# Predictions of a model fitted to DFT for real and hypothetical materials

1. LaBiSnO6 (No. 163): ML-r²SCAN valence-band hole effective mass 4.7 mₑ
2. Li3LuBr6 (No. 5): ML-r2SCAN+rVV10 valence-band hole effective mass 1.94 mₑ
3. Li3V15Fe2O39 (No. 1): ML-r2SCAN+U valence-band hole effective mass 20.1 mₑ
4. HfAl3SnBiTe9 (No. 2): ML-r2SCAN+rVV10 valence-band hole effective mass 1.17 mₑ
5. C9H16Se4 (P6122): ML-r2SCAN+rVV10 valence-band hole effective mass 4.9 mₑ
6. BaCaHf2Cu2Se4S3 (No. 23): ML-r2SCAN+rVV10 valence-band hole effective mass 0.90 mₑ
7. ZrIrP (No. 216): ML-r²SCAN valence-band hole effective mass 0.54 mₑ
8. Fr2TlYBr6 (Fm-3m): ML-r2SCAN+rVV10 valence-band hole effective mass 0.70 mₑ
9. BaDyFe4S7 (No. 1): ML-r2SCAN+U valence-band hole effective mass 8.0 mₑ
10. BaGe2TePd3S7 (No. 9): ML-r²SCAN valence-band hole effective mass 2.13 mₑ
11. NaKCdCl4 (P21/m): ML-r2SCAN+rVV10 valence-band hole effective mass 1.89 mₑ
12. C7H8O9PbS (P-1): ML-r2SCAN+rVV10 valence-band hole effective mass 6.1 mₑ
13. LiZnF3 (No. 63): ML-r²SCAN valence-band hole effective mass 3.4 mₑ
14. RbMn3O6 (No. 12): ML-r2SCAN+U valence-band hole effective mass 4.5 mₑ
15. Ba4BeTeP2S (P2/m): ML-r2SCAN+rVV10 valence-band hole effective mass 0.71 mₑ
16. NaLa2Sb3O11 (No. 201): ML-r²SCAN valence-band hole effective mass 6.9 mₑ
17. BaZnHf2N4 (P1): ML-r²SCAN valence-band hole effective mass 1.68 mₑ
18. Sr3AlP3 (No. 64): ML-r2SCAN+rVV10 valence-band hole effective mass 1.27 mₑ
19. CaCr2O7 (No. 137): ML-r²SCAN valence-band hole effective mass 12.2 mₑ
20. CoTh6Cl15 (No. 229): ML-r2SCAN+rVV10 valence-band hole effective mass 2.15 mₑ
21. Na3UV2S6 (No. 12): ML-HSE06 with spin-orbit coupling where it matters, averaged at 300 K, over all directions HSE06 mean hole effective mass m_h* 3.12 mₑ
22. Cr(NH3)3Cl3 (No. 2): ML-r2SCAN+U+rVV10 valence-band hole effective mass 8.2 mₑ
23. C2H16Al9N (I41/a): ML-r2SCAN+rVV10 valence-band hole effective mass 4.5 mₑ
24. MgGa2S4 (No. 121): ML-r2SCAN+rVV10 valence-band hole effective mass 1.22 mₑ